Estimates, from a fitted model

For each compound: ML-estimated band gap [eV]; ML-estimated θ_D [K]; ML-estimated dielectric constant
Cs2SnI5.6Cl0.4 is 1.29 99.9 9
Ag<sub>0.3</sub>Li<sub>0.7</sub>InO<sub>2</sub> is 3.14 377 12
K<sub>1.5</sub>Na<sub>0.5</sub>Ni<sub>3</sub>S<sub>4</sub> is 0.93 247 10
Cu<sub>7</sub>GeS<sub>5</sub>I (F-43m) is 1.78 266 10
germanium(II) oxide (GeO) (P6<sub>3</sub>/mmc) is 2.18 357 13
In<sub>3</sub>AsSe<sub>3</sub> is 1.25 185 12
Mn<sub>0.14</sub>TePb<sub>0.86</sub> is 0.44 163 170
B<sub>0.4</sub>Al<sub>0.6</sub>Sb is 1.22 330 13